However they are worded, all statements below give machine-learned estimates of the named method's results, not calculations or measurements. Some random noise has been added.

In the case of N at an interstitial site at the interface of Si(001) with an overlayer of Sc2Pt (remark: an idealized interface), the best-site segregation energy (interface minus semiconductor interior) from ML-estimated r2SCAN is -2.5 eV.
For a single Cu interstitial at the plane of contact between Os (hcp) and Ge(001) (remark: an idealized interface), we find the ML-estimated r2SCAN segregation energy (negative when the best interface site is more stable than a site inside the semiconductor) to be -1.7 eV.
ML-estimated r2SCAN | N at a site normally held by Si sitting between the RhSn film and the Si(111) surface (remark: an idealized interface) | dopant segregation energy (positive if the dopant prefers the semiconductor interior to every interface site) | about -2.0 eV
The interfacial dopant segregation energy that ML-estimated r2SCAN assigns to an interstitial Fe atom at the interface that Si(111) forms with Gd5Si3 (remark: an idealized interface) is -2.2 eV.
ML-estimated r2SCAN | the Sc5Si3/Si(111) heterointerface hosting one Zr atom in an interstitial position (remark: an idealized interface) | energy of segregation (dopant at the optimal interface site minus dopant in the semiconductor) | -1.78 eV
For the segregation energy (final minus initial energy as the dopant leaves the semiconductor interior for the best interface site) for S occupying one Si site at the plane of contact between Sc (hcp) and Si(001) (remark: an idealized interface), the ML-estimated r2SCAN value is about -3.1 eV.
The interface segregation energy for a single Al atom replacing Si placed at the HfRh3-on-Si(110) interface (remark: an idealized interface), according to ML-estimated r2SCAN, is about -1.9 eV.
The table lists the ML-estimated r2SCAN segregation energy (minimum dopant energy over interface sites minus its energy within the semiconductor) for a single Al atom replacing Si at the plane of contact between VIr (relaxed from COD 2310206) and Si(111) (remark: an idealized interface) as -1.52 eV.
Going by ML-estimated r2SCAN, the energy of segregation (dopant at the optimal interface site minus dopant in the semiconductor) for an interstitial Na atom located at the SiGe(001)/Sb boundary (remark: an idealized interface) should be -2.4 eV.
